Surrogate-model predictions

formula & method & remark & result \\
\hline
I41md NbP(101) on Fm-3m YH2(111) & surrogate r²SCAN+rVV10 & - & separation work 2.6 J/m² \\
hcp Lu(10-11)/rhombohedral YOF(0001) & surrogate r²SCAN+rVV10 & this method failed a lab check: work of separation & separation work 1.2 J/m² \\
monoclinic MoO2(010)/β-Zr2N2S(0001) & surrogate r²SCAN+rVV10 & this method failed a lab check: work of separation & separation work 1.1 J/m² \\
Fm-3m Pd(100) on P-3m1 La2O3(01-11) & surrogate r²SCAN+rVV10 & this method failed a lab check: work of separation & separation work 1.3 J/m² \\
Ia-3 Pr2O3(110) on P-4m2 InGaP2(112) [zincblende (110)] & surrogate r²SCAN+rVV10 & - & separation work 1.4 J/m² \\
rhombohedral SrCN2(01-12)/cubic AlAs(100) & surrogate r²SCAN+rVV10 & - & separation work 1.1 J/m² \\
Ca(001) on TiN(110) (rock salt structure) & surrogate r²SCAN+rVV10 & this method has passed no lab check, and failed one on pairs that react & ideal work of separation (W_sep) 2.5 J/m² \\
antifluorite Be2C(111)/kesterite Cu2ZnSnS4(100) & surrogate r²SCAN+rVV10 & - & separation work 0.6 J/m² \\
P21/m TiS3(10-1) on Fd-3m Si(111) & surrogate r²SCAN+rVV10 & - & separation work 1.7 J/m² \\
antifluorite K2S(110)/tetragonal CuAlS2(110) & surrogate r²SCAN+rVV10 & - & separation work 0.8 J/m² \\
tetragonal Mo5Ge3(101)/hexagonal Pd2Si(11-21) & surrogate r²SCAN+rVV10 & - & separation work 3.5 J/m² \\
tetragonal Ti5Si4(100)/tetragonal NbP(101) & surrogate r²SCAN+rVV10 & - & separation work 3.9 J/m² \\
B2 YAg(110)/hexagonal Ta5N6(10-10) & surrogate r²SCAN+rVV10 & - & separation work 3.3 J/m² \\
hexagonal Nb2AlC(10-10)/trigonal MgCl2(0001) & surrogate r²SCAN+rVV10 & this method failed a lab check: work of separation & separation work 0.3 J/m² \\
P4/mmm TiAl(001) on R32 Ni3Se2(11-20) & surrogate r²SCAN+rVV10 & - & separation work 4.3 J/m² \\
bcc Nb(110)/cubic LaRh2(110) & surrogate r²SCAN+rVV10 & - & separation work 4 J/m² \\
tetragonal Y2BiO2(101)/cubic ZrN(100) & surrogate r²SCAN+rVV10 & - & separation work 1.3 J/m² \\
P6/mmm SrAg5(0001) on C2/c BiO2(100) & surrogate r²SCAN+rVV10 & this method failed a lab check: work of separation & separation work 2.6 J/m² \\
cubic Sc3InN(110)/hexagonal Cr2AlC(10-10) & surrogate r²SCAN+rVV10 & - & separation work 2.3 J/m² \\
Pmmn Cu3Al(100) on Cmcm Hf3AlN(001) & surrogate r²SCAN+rVV10 & - & separation work 3.1 J/m² \\
rock-salt TbTe(100)/orthorhombic Cr3C2(101) & surrogate r²SCAN+rVV10 & - & separation work 2.2 J/m² \\
tetragonal HfH2(101)/tetragonal Ba2SnO4(001) & surrogate r²SCAN+rVV10 & this method failed a lab check: work of separation & separation work 0.8 J/m² \\
hexagonal PtSb(10-10)/body-centered tetragonal In(101) & surrogate r²SCAN+rVV10 & - & separation work 1.3 J/m² \\
B2 TiTc(100)/orthorhombic ZrSi(010) & surrogate r²SCAN+rVV10 & - & separation work 4.6 J/m² \\
P-31m Ta2N(0001) on Pa-3 PdSb2(111) & surrogate r²SCAN+rVV10 & - & separation work 3.4 J/m² \\
cubic RuAl(110)/half-Heusler NbFeSb(110) & surrogate r²SCAN+rVV10 & this method failed a lab check: work of separation & separation work 4.5 J/m² \\
C2/m CoGe(001) on F-43m InAs(110) & surrogate r²SCAN+rVV10 & this method failed a lab check: work of separation & separation work 1.9 J/m² \\
P63/mmc NiSb(10-10) on P63/mmc Co(10-10) & surrogate r²SCAN+rVV10 & - & separation work 2.8 J/m² \\
tetragonal Ca2ZnN2(001)/cubic IrP3(100) & surrogate r²SCAN+rVV10 & - & separation work 1.6 J/m² \\
P42/mnm RuO2(100) on R-3m BaSiF6(11-20) & surrogate r²SCAN+rVV10 & this method failed a lab check: work of separation & separation work 0.3 J/m² \\
orthorhombic Pt2Ge3(100)/tetragonal CsAgO(110) & surrogate r²SCAN+rVV10 & this method failed a lab check: work of separation & separation work 0.8 J/m² \\
hcp Lu(0001)/hcp Tl(0001) & surrogate r²SCAN+rVV10 & - & separation work 2.2 J/m² \\